Calculated results with some random noise added

With approximate HSE06, we obtain for a nearest-neighbor pair of phosphorus substituting for silicon and a bismuth atom occupying a silicon site in silicon a binding energy (positive if they attract) (Fermi level at mid-gap) of -0.3 eV.
With approximate HSE06, we obtain for a Cl atom occupying a C site paired with Si at a C site in 4H-SiC [P63mc] a binding energy (positive if they attract) (Fermi level at mid-gap) of 0.22 eV.